These calculated values have been blurred a little, so none is exact

Crystal	Space group	Case	Theory	Remark	Result
alpha-quartz SiO<sub>2</sub>	-	S<sub>O</sub>–Na<sub>i</sub> complex	approximate HSE06 hybrid DFT	the host may rearrange around Na_i(-1)	association energy (positive means attraction) for S<sub>O</sub> (q = 0) + Na<sub>i</sub> (q = -1) -> (S<sub>O</sub>-Na<sub>i</sub>) (q = -1) 0.7 eV
ordered Hf<sub>0.5</sub>Zr<sub>0.5</sub>O<sub>2</sub>	Pc, #7	Mg<sub>Hf</sub>–Sr<sub>Hf</sub> complex, chemically ordered alloy	approximate HSE06 hybrid DFT	the host may rearrange around Mg_Hf–Sr_Hf(+1)	(0/1+) donor level above the valence band 0.95 eV
La2O3	P-3m1	H migration by the interstitial mechanism, hexagonal, charge +1	approximate HSE06 hybrid DFT	-	E<sub>m</sub> in the (0 0 1) plane 0.57 eV
sinoite (Si<sub>2</sub>N<sub>2</sub>O)	-	O<sub>N</sub>–V<sub>Si</sub> complex	approximate HSE06 hybrid DFT	O_N–v_Si can rearrange into a lower defect; the host may rearrange around v_Si(-2); v_Si can rearrange into a lower defect	association energy (positive means attraction) for Fermi energy at mid-gap 3.44 eV
4H-SiC	-	substitutional phosphorus on the silicon site next to substitutional vanadium on the silicon site	approximate HSE06 hybrid DFT	-	(1+/2+) double donor level above the valence band 1.03 eV
wurtzite AlN	P63mc	C on N's site next to C on N's site	approximate HSE06 hybrid DFT	-	association energy (positive means attraction) for neutral pair from neutral constituents 0.79 eV
Cu<sub>2</sub>O	Pn-3m, #224	V<sub>Cu</sub>–V<sub>O</sub> complex	approximate HSE06 hybrid DFT	the host may rearrange around v_Cu(0)	association energy (positive means attraction) for neutral pair from neutral constituents -0.54 eV
α-Al<sub>2</sub>O<sub>3</sub>	-	Ge<sub>Al</sub>–Ti<sub>Al</sub> complex	approximate HSE06 hybrid DFT	some electrons of Ge_Al–Ti_Al(-3) may be the host's own	association energy (positive means attraction) for Ge<sub>Al</sub> (q = -2) + Ti<sub>Al</sub> (q = -1) -> (Ge<sub>Al</sub>-Ti<sub>Al</sub>) (q = -3) 0 eV